Machine-learning estimates, not calculations

Calculations on Nb4AlC3 (0001) (P63/mmc) on dititanium carbide (111) (Fd-3m) with surrogate r²SCAN+rVV10 yield a work of separation of 5.62 J/m².
Calculations on Fm-3m CoSi2(111) on P63/mmc Be(0001) with surrogate r²SCAN+rVV10 yield a work of separation of 3.03 J/m².
With surrogate r²SCAN+rVV10, we obtain for ruthenium dioxide (101) (P42/mnm) on AuSn (0001) (P63/mmc) a work of separation of 1.41 J/m².
Calculations on tungsten (110) in contact with Ti-terminated Ti2AlN (0001) with surrogate r²SCAN+rVV10 (remark: this method has passed no lab check, and failed one on pairs that react) yield a work of separation of 6.2 J/m².
Calculations on Fddd TiSi2(010) on P-3m1 PdTe2(0001) with surrogate r²SCAN+rVV10 yield a work of separation of 1.33 J/m².
Calculations on sodium iodide (110) (Fm-3m) on zirconium triselenide (001) (P21/m) with surrogate r²SCAN+rVV10 yield a work of separation of 0.23 J/m².
Calculations on V2B3 (010) (Cmcm) on CuBSe2 (110) (I-42d) with surrogate r²SCAN+rVV10 (remark: this method failed a lab check: work of separation) yield a work of separation of 2.59 J/m².
Calculations on R-3m Bi3Se4(0001) on Cmcm ZrSi2(021) with surrogate r²SCAN+rVV10 yield a work of separation of 0.95 J/m².